Machine-learning estimates, not calculations

hexagonal LaCu$_{2}$(10-11) with a cubic LuS(100) overlayer was studied in estimated r2SCAN+rVV10, where its work of separation per unit area equals 1.35 J/m².
Within estimated r2SCAN+rVV10, orthorhombic BaZnF$_{4}$(110) with a rhombohedral SrSn$_{2}$As$_{2}$(0001) overlayer (remark: this method failed a lab check: work of separation) is found to have a work of separation per unit area of 0.32 J/m².
orthorhombic CaSO$_{4}$(010) with a cubic Mo$_{3}$Si(100) overlayer was studied in estimated r2SCAN+rVV10 (remark: this method failed a lab check: work of separation), where its work of separation per unit area equals 0.68 J/m².
Within estimated r2SCAN+rVV10, L12 ScRh$_{3}$(100) with a hexagonal Tc(0001) overlayer is found to have a work of separation per unit area of 4.94 J/m².
TiN(001) in contact with Mo-terminated SrMoO$_{3}$(001) was studied in estimated r2SCAN+rVV10 (remark: this method has passed no lab check, and failed one on pairs that react), where its interface separation energy equals 1.87 J/m².
Zr(0001) in contact with ZnF$_{2}$(100) was studied in estimated r2SCAN+rVV10 (remark: this method has passed no lab check, and failed one on pairs that react), where its interface separation energy equals 2.9 J/m².
Within estimated r2SCAN+rVV10, orthorhombic perovskite SrNbO$_{3}$(100) with a hexagonal WC(10-11) overlayer is found to have a work of separation per unit area of 2.63 J/m².
rhombohedral SrCN$_{2}$(11-20) with a rhombohedral Sr$_{3}$P$_{2}$O$_{8}$(01-15) overlayer was studied in estimated r2SCAN+rVV10, where its work of separation per unit area equals 0.82 J/m².
Within estimated r2SCAN+rVV10, hexagonal Al$_{5}$C$_{3}$N(0001) with a zircon-type HfSiO$_{4}$(100) overlayer is found to have a work of separation per unit area of 1.04 J/m².
Within estimated r2SCAN+rVV10, Pm-3m CuAu3(111) on Pn-3m SiC2N4(111) (remark: this method failed a lab check: work of separation) is found to have a work of separation per unit area of 0.81 J/m².
P63/mmc Er(0001) on I-42d ZnCN2(110) was studied in estimated r2SCAN+rVV10 (remark: this method failed a lab check: work of separation), where its work of separation per unit area equals 2.04 J/m².
Within estimated r2SCAN+rVV10, hexagonal AcCl$_{3}$(10-10) with a hexagonal Al$_{5}$C$_{3}$N(0001) overlayer is found to have a work of separation per unit area of 0.22 J/m².